{"compound": "La4BiAsH2O4", "space_group": "Cmcm", "method": "ML-r2SCAN, without spin-orbit coupling, averaged at 300 K, over all directions", "⟨mh*⟩ [m_e]": 0.54}
{"compound": "K4CuAuSb2", "space_group": "Imm2", "method": "ML-r2SCAN+rVV10", "hole effective mass [m_e]": 1.78}
{"compound": "Zn2In3CeS8", "space_group": "R-3m", "method": "ML-DFT (r2SCAN)", "hole effective mass [m_e]": 13.3}
{"compound": "Na3ReO4(OH)2", "space_group": "P21/m", "method": "ML-DFT (r2SCAN)", "hole effective mass [m_e]": 19.0}
{"compound": "Fr3Cd2Cl7", "space_group": "I4/mmm", "method": "ML-r2SCAN+rVV10", "hole effective mass [m_e]": 2.18}
{"compound": "Na4MnO4", "space_group": "Pmm2", "method": "ML-r2SCAN+U", "hole effective mass [m_e]": 9.7}
{"compound": "YSc3O6", "space_group": "R-3", "method": "ML-DFT (r2SCAN)", "hole effective mass [m_e]": 3.8}
{"compound": "lutetium(III) phosphate (LuPO4)", "space_group": "I41/amd", "method": "ML-DFT (r2SCAN)", "hole effective mass [m_e]": 3.01}
{"compound": "K2Ni(TeO3)2", "space_group": "R-3m", "method": "ML-DFT (r2SCAN)", "hole effective mass [m_e]": 10.4}
{"compound": "Rb2NaRa3F12", "space_group": "P-1", "method": "ML-r2SCAN+U", "hole effective mass [m_e]": 12.6}
{"compound": "P16H30Ni2N2O2", "space_group": "C2/m", "method": "ML-r2SCAN+rVV10", "hole effective mass [m_e]": 2.93}
{"compound": "Sr3P2S8", "space_group": "R-3m", "method": "ML-r2SCAN+rVV10", "hole effective mass [m_e]": 0.86}
{"compound": "SiPo14B14O51", "space_group": "C2/m", "method": "ML-r2SCAN+rVV10", "hole effective mass [m_e]": 2.49}
{"compound": "Tl2MgNpS4", "space_group": "P4/mbm", "method": "ML-r2SCAN+rVV10", "hole effective mass [m_e]": 0.92}
{"compound": "Ca3O2(PO4)", "space_group": "Cmc21", "method": "ML-DFT (r2SCAN)", "hole effective mass [m_e]": 4.4}
{"compound": "Li5NCl2", "space_group": "Amm2", "method": "ML-DFT (r2SCAN)", "hole effective mass [m_e]": 3.18}
{"compound": "CsAg2P", "space_group": "Pmmn", "method": "ML-r2SCAN+rVV10", "hole effective mass [m_e]": 0.47}
{"compound": "Sr2(PO4)Br", "space_group": "P21/c", "method": "ML-DFT (r2SCAN)", "hole effective mass [m_e]": 5.3}
{"compound": "Ca2BaP2", "space_group": "P3", "method": "ML-r2SCAN+rVV10", "hole effective mass [m_e]": 1.87}
{"compound": "MnFeNpO6", "space_group": "P42nm", "method": "ML-r2SCAN+U", "hole effective mass [m_e]": 3.6}
{"compound": "strontium dioxide (SrO2)", "space_group": "R-3", "method": "ML-DFT (r2SCAN)", "hole effective mass [m_e]": 4.7}
{"compound": "CaC2Mo2O6F6", "space_group": "R-3", "method": "ML-r2SCAN+rVV10", "hole effective mass [m_e]": 22.8}
{"compound": "AgAuCr2S4", "space_group": "I-42m", "method": "ML-r2SCAN+rVV10", "hole effective mass [m_e]": 1.76}
{"compound": "Ra3Sc2S6", "space_group": "Cmmm", "method": "ML-DFT (r2SCAN)", "hole effective mass [m_e]": 0.88}
{"compound": "Tl4CeY3S8", "space_group": "Pnna", "method": "ML-r2SCAN+rVV10", "hole effective mass [m_e]": 30.4}
{"compound": "C11H15N5W", "space_group": "P-1", "method": "ML-r2SCAN+rVV10", "hole effective mass [m_e]": 9.6}
{"compound": "CuPtCsS3", "space_group": "P212121", "method": "ML-HSE06 with spin-orbit coupling where it matters, averaged at 300 K, over all directions", "average hole effective mass (HSE06) [m_e]": 2.98}
{"compound": "magnesium hydroxide bromide (Mg(OH)Br)", "space_group": "P63mc", "method": "ML-DFT (r2SCAN)", "hole effective mass [m_e]": 2.01}
{"compound": "C44H24N4", "space_group": "Pbam", "method": "ML-r2SCAN+rVV10", "hole effective mass [m_e]": 3.10}
{"compound": "BaCaTi2O6", "space_group": "Fm-3m", "method": "ML-DFT (r2SCAN)", "hole effective mass [m_e]": 1.75}
{"compound": "LuTaO4", "space_group": "C2/c", "method": "ML-DFT (r2SCAN)", "hole effective mass [m_e]": 2.21}
{"compound": "lithium hexafluoroarsenate(V) (LiAsF6)", "space_group": "R-3", "method": "ML-DFT (r2SCAN)", "hole effective mass [m_e]": 18.1}